Estimated by a model fitted to DFT

ML-HSE06 gives the S–Cd complex (S_N–Cd_Al) in wurtzite AlN a binding energy of the complex (Cd_Al′ + S_N^• → (Cd_Al–S_N)^×, positive means attraction) of 0.77 eV.

ML-estimated HSE06 predicts that the Sb–Hf complex (Sb_Cu–Hf_Cu) in cuprite Cu2O has a binding energy of the complex (Hf_Cu^• + Sb_Cu^× → (Hf_Cu–Sb_Cu)^•, positive means attraction) of 0.43 eV.

ML-HSE06 predicts that the K–Al complex (K_i–Al_Hf) in m-HfO2 has a binding energy of the complex (Al_Hf′ + K_i^• → (Al_Hf–K_i)^×, positive means attraction) of 1.06 eV.

surrogate HSE06 gives Pd on C's site next to W on Si's site in 3C-SiC [F-43m] a binding energy of the complex (Pd_C′ + W_Si^• → (Pd_C–W_Si)^×, positive means attraction) of 2.62 eV.

ML-predicted HSE06 predicts that the O–In complex (O_Zn–In_Zn) in wurtzite ZnO has a binding energy of the complex (neutral pair from neutral constituents, positive means attraction) of 1.28 eV.

ML-HSE06 predicts that Al on W's site next to Hf on W's site in 2H-WSe2 [P63/mmc] has a binding energy of the complex (Al_W^× + Hf_W^× → (Al_W–Hf_W)^×, positive means attraction) of 0.48 eV.

estimated HSE06 predicts that the Ge–As complex (Ge_Mg–As_O) in B1 MgO has a binding energy of the complex (Fermi level at the conduction band minimum, positive means attraction) of 0.47 eV.

ML-predicted HSE06 predicts that the N–Cl complex (N_O–Cl_O) in C-type Y2O3 has a binding energy of the complex (Fermi level at the conduction band minimum, positive means attraction) of -0.08 eV.

surrogate HSE06 gives the N–Ti complex (N_i–Ti_In) in c-In2O3 a binding energy of the complex (Ti_In^• + N_i^× → (Ti_In–N_i)^•, positive means attraction) of 0.52 eV.

ML-HSE06 gives the Si–Fe complex (Si_i–Fe_i) in diamond cubic Si a binding energy of the complex (Fe_i^× + Si_i^× → (Fe_i–Si_i)^×, positive means attraction) of 1.55 eV.

surrogate HSE06 gives interstitial Cu next to interstitial K in zinc-blende GaAs [F-43m] a binding energy of the complex (neutral pair from neutral constituents, positive means attraction) of 0.59 eV.

ML-predicted HSE06 predicts that the K–Co complex (K_i–Co_i) in wurtzite GaN has a binding energy of the complex (Co_i^•• + K_i^• → (Co_i–K_i)^•••, positive means attraction) of -0.73 eV.

estimated HSE06 predicts that the vacancy–Y complex (V_O–Y_In) in ZnGaInO4 [P2/m] (ordered alloy phase) has a binding energy of the complex (Fermi level at the conduction band minimum, positive means attraction) of -0.2 eV.

ML-HSE06 gives K on Al's site next to Na on Al's site in alpha-Al2O3 [R-3c] a binding energy of the complex (K_Al′ + Na_Al′′ → (K_Al–Na_Al)′′′, positive means attraction) of 0.15 eV.

ML-HSE06 gives the Ti–Cd complex (Ti_Zr–Cd_Zr) in zircon (ZrSiO4) a binding energy of the complex (Cd_Zr^• + Ti_Zr^× → (Cd_Zr–Ti_Zr)^•, positive means attraction) of 0.22 eV.

ML-estimated HSE06 predicts that the vacancy–W complex (V_Ga–W_Ga) in β-Ga2O3 has a binding energy of the complex (W_Ga^•• + V_Ga′′′ → (W_Ga–V_Ga)′, positive means attraction) of 2.77 eV.